Crystal  Symmetry  Functional  Resistivity ρ at 300 K [μΩ cm]
CaLa2Ir  R-3m  ML-r2SCAN meta-GGA  45.4